Approximate values from a learned model for known or invented materials (not simulated directly)

[ML-r2SCAN+rVV10] Y6S2NSe (space group I4/mmm): estimated band gap = 0.00 eV
[ML-r2SCAN] Cd2SnGeP4 (space group I-4, no. 82): estimated band gap = 1.01 eV